# Values estimated by a neural network for real and hypothetical materials

crystal	symmetry	case	theory	remark	result
Cu3Sn	Pmmn	copper–tin anti-site defect pair, charge: 0	ML-r²SCAN	-	energy to exchange two nearby atoms 1.1 eV
AgCuCdGeTe4	I-4	-	ML-r²SCAN	-	mean lattice thermal conductivity with one isotope of each element at 300 K by the Boltzmann equation in r2SCAN 2.2 W/(m K)
AlxGa1−xAs (x = 0.125)/InxAl1−xAs (x = 0.4375) heterojunction, pseudomorphic on In0.375Al0.625As(001)	-	-	ML-HSE06 + SOC	this method failed a lab check	hole barrier from the first layer into the second 0.4 eV
Ba2InGaO5	Cmc21	-	ML-r²SCAN	-	mean electron effective mass 0.4 electron masses